Estimates, from a fitted model

For each compound: ML-estimated forbidden gap [eV]; ML-estimated hardness [GPa]; ML-estimated volume per atom [Å³ per atom]
YZr₂F₁₁ | 8.47, 4.53, 14.00
rhombohedral Cs₃PSe₃ (R3m, #160) | 2.68, 0.82, 38.7
CeDyTeO₂ | 2.03, 5.4, 20.4
monoclinic LiClF₄ (C2/c, #15) | 4.62, 0.79, 13.89
Pb₀.₉₆Sr₀.₀₄Te | 0.37, 0.387, 33.4
BaFe₂Te₃ | 0.06, 1.23, 29.0
ZnFeSO | 1.98, 3.25, 15.67
Eu₀.₃Gd₀.₇V₂BiO₈ | 2.70, 5.0, 14.03
PdBr | 1.26, 0.92, 22.7
CsNa₀.₉₇Ag₀.₀₃Se | 2.71, 0.77, 33.8
monoclinic Sb₄Si₃S₁₂ (P2₁/c, #14) | 2.18, 1.08, 24.7
K0.12Cs1.88NaSmCl6 | 6.44, 0.77, 31.8
CsPbCl₀.₂Br₂.₈ | 2.38, 0.413, 38.6
monoclinic Cu₂Sn₀.₅₉As₀.₄₁S₃ (Cc, #9) | 1.18, 2.63, 19.56
monoclinic Ba₂Sb₂S₃O₁.₉Cl₀.₁ (P2₁/c, #14) | 2.37, 1.66, 25.1
Co₀.₉Ni₂.₁V₂O₈ | 1.97, 7.3, 10.96
Lu₁.₉₈Ho₀.₀₂O₃ | 5.60, 11.7, 14.11
CdTeO₄ | 3.07, 4.40, 12.72
BrNiSb | 1.24, 2.74, 23.2
CsRbV₂O₆ | 2.98, 2.20, 18.49
La₀.₄Al₁.₆S₃ | 3.29, 3.32, 21.5
CuBi2S4O12 | 2.56, 2.99, 14.18
TlAlS₂ | 2.74, 1.16, 24.1
Ge₀.₈Ti₀.₂O₂ | 3.77, 11.7, 10.04
SnS0.2Se0.8 | 0.90, 0.68, 26.2
Eu₃MgCd₆Si₃S₁₆ | 2.57, 2.74, 22.8
Gd₀.₀₈Er₀.₉₂VO₄ | 3.73, 6.8, 13.25
CoBr₃ | 1.76, 1.27, 26.4
Cu₂.₀₅Mn₀.₉₀₁₆Mg₀.₀₇₈₄Sn₀.₉₉Se₄ | 1.23, 2.04, 23.7
Dy₀.₇₂Lu₀.₂₈VO₄ | 3.64, 6.8, 13.31
Zn₂PCl | 2.66, 2.56, 21.6
Na2.95Cs0.05RhCl6 (P-31c) | 2.12, 1.09, 23.9